Surrogate-model predictions for known or invented materials

We ran ML-DFT (r2SCAN) on NbRu3 (space group P-6m2, no. 187) and found that its mean linear thermal expansion at 300 K is 7 ppm/K.